These calculated values have been blurred a little, so none is exact

{"compound": "nickel", "system": "diffusion of interstitial B", "method": "approximate r²SCAN", "E_m (3D) [eV]": 1.08}
{"compound": "ordered Hf0.5Zr0.5O2", "space_group": "Pc", "system": "Sr_Hf-Sr_Hf, ordered alloy structure", "method": "approximate HSE06", "remark": "the host may rearrange around Sr_Hf–Sr_Hf(0)", "binding energy (neutral pair from neutral constituents, positive = bound) [eV]": 0.92}
{"compound": "monoclinic gallium oxide", "system": "N_O-In_Ga", "method": "approximate HSE06", "remark": "In_Ga–N_O(+4) can rearrange into a lower defect; In_Ga–N_O(+4) has rearranged away from the named sites; In_Ga–N_O(+4) may not be converged; the host may rearrange around In_Ga–N_O(+4)", "trap level E_t − E_v (4+/+) [eV]": 0.35}
{"compound": "polar orthorhombic hafnium oxide", "space_group": "Pca21", "system": "V_O-V_Hf", "method": "approximate HSE06", "remark": "v_Hf(-4) may not be converged; v_Hf can rearrange into a lower defect", "binding energy (V_Hf^4- + V_O^+ → (V_Hf–V_O)^3-, positive = bound) [eV]": 1.59}
{"compound": "alumina", "space_group": "C2/m", "system": "V_Al-mediated Ga_Al diffusion, θ-phase, q = -3", "method": "approximate r²SCAN", "energy barrier for migration along [0 1 0] [eV]": 2.45}
{"compound": "3C-SiC", "space_group": "F-43m", "system": "vacancy of C next to interstitial H", "method": "approximate HSE06", "remark": "the atom fills the vacancy", "binding energy (V_C^2+ + H_i^+ → (V_C–H_i)^3+, positive = bound) [eV]": 0.45}
{"compound": "HfSiO4", "space_group": "I41/amd", "system": "N on O's site next to Ti on Hf's site", "method": "approximate HSE06", "remark": "N_O–Ti_Hf(+5) may not be converged; N_O–Ti_Hf(+4) may not be converged; the host may rearrange around N_O–Ti_Hf(+4); the host may rearrange around N_O–Ti_Hf(+5)", "trap level E_t − E_v (5+/4+) [eV]": -0.05}
{"compound": "wurtzite GaN", "space_group": "P63mc", "system": "B on Ga's site next to C on Ga's site", "method": "approximate HSE06", "binding energy (neutral pair from neutral constituents, positive = bound) [eV]": 0.33}
{"compound": "indium phosphide", "system": "Zn_In-O_P", "method": "approximate HSE06", "binding energy (E_F at midgap, positive = bound) [eV]": 0.99}
{"compound": "zinc-blende GaAs", "space_group": "F-43m", "system": "S on As's site next to a vacancy of Ga", "method": "approximate HSE06", "trap level E_t − E_v (0/-) [eV]": 0.53}
{"compound": "beta-silicon nitride", "space_group": "P63/m", "system": "V_N-P_Si", "method": "approximate HSE06", "remark": "P_Si–v_N can rearrange into a lower defect", "trap level E_t − E_v (2+/0) [eV]": 1.97}
{"compound": "zinc oxide", "system": "V_Zn-mediated Mg_Zn diffusion, q = -2", "method": "approximate HSE06", "E_m in the (0 0 1) plane [eV]": 1.43}
{"compound": "magnesium oxide", "system": "diffusion of interstitial F, q = -1", "method": "approximate r²SCAN", "E_m (3D) [eV]": 0.64}
{"compound": "diamond (carbon)", "system": "C_i-C_i", "method": "approximate HSE06", "trap level E_t − E_v (0/-) [eV]": 5.05}
{"compound": "aluminum nitride", "system": "diffusion of interstitial Li, q = +1", "method": "approximate r²SCAN", "energy barrier for migration along [0 0 1] [eV]": 1.38}
{"compound": "alpha-calcium fluoride", "system": "O_F-O_F", "method": "approximate HSE06", "trap depth E_c − E_t (0/2-) [eV]": 4.22}